Surrogate-model predictions

formula	symmetry	system	functional	remark	result
4H-CSi	-	Hᵢ–Ge_{Si} complex	ML-predicted HSE06	-	E_bind (positive means attraction) for Fermi energy at mid-gap 0.14 eV
monoclinic Ga₂O₃	-	Kᵢ–Ge_{Ga} complex	ML-estimated HSE06	-	E_bind (positive means attraction) for Ge_{Ga}[+] + Kᵢ[+] + 2 e⁻ ⇌ (Ge_{Ga}-Kᵢ)[0] -0.17 eV
zinc-blende SZn	F4̄3m	P_{Zn}–Cl_{S} complex	estimated HSE06	shallow levels aren't counted	ε(2+/0) − E_v 1.64 eV
OZn	-	diffusion of interstitial Ti, neutral	ML-r²SCAN	-	migration barrier 1.03 eV
GaN	-	Ga_{N}–C_{Ga} complex	estimated HSE06	shallow levels aren't counted	E_c − ε(5+/3+) 2.91 eV
alpha-Al2O3	R-3c	Y on Al's site next to Zr on Al's site	ML-predicted HSE06	-	E_bind (positive means attraction) for Y_{Al}[0] + Zr_{Al}[-] ⇌ (Y_{Al}-Zr_{Al})[-] 0.75 eV
GaP	-	Zr_{Ga}–Ti_{Ga} complex	ML-estimated HSE06	shallow levels aren't counted	ε(0/-) − E_v 2.14 eV
WSe2	P63/mmc	Sb migration by the interstitial mechanism, bulk 2H, charge +1	ML-predicted HSE06	-	migration barrier 1.09 eV
HfO₄Zr	Pc	V_{Zr}–Re_{Hf} complex, ordered mixed crystal	ML-HSE06	shallow levels aren't counted	ε(2+/+) − E_v 1.31 eV
hexagonal BN	-	Mnᵢ–Be_{B} complex	estimated HSE06	-	E_bind (positive means attraction) for Be_{B}[-] + Mnᵢ[+] ⇌ (Be_{B}-Mnᵢ)[0] 1.89 eV
zircon (O₄SiZr)	-	K_{Zr}–C_{O} complex	ML-predicted HSE06	shallow levels aren't counted	ε(3+/+) − E_v 2.22 eV
monoclinic O₂Zr	P2₁/c	Y_{Zr}–W_{Zr} complex	ML-estimated HSE06	shallow levels aren't counted	E_c − ε(0/-) 1.47 eV
HfO2	Pca21	Nb on Hf's site next to Sc on Hf's site	ML-estimated HSE06	shallow levels aren't counted	ε(4-/5-) − E_v 5.97 eV
wurtzite AlN	P63mc	La on Al's site next to a vacancy of Al	ML-estimated HSE06	-	E_bind (positive means attraction) for La_{Al}[0] + V_{Al}[+] ⇌ (La_{Al}-V_{Al})[+] 1.17 eV
HfSiO4	I41/amd	Mn on Hf's site next to interstitial Ni	estimated HSE06	shallow levels aren't counted	ε(3+/2+) − E_v 0.34 eV
GaInO₄Zn	P2/m	Al_{Ga}–Ag_{Ga} complex, ordered mixed crystal	ML-estimated HSE06	-	E_bind (positive means attraction) for Ag_{Ga}[0] + Al_{Ga}[0] ⇌ (Ag_{Ga}-Al_{Ga})[0] 0.13 eV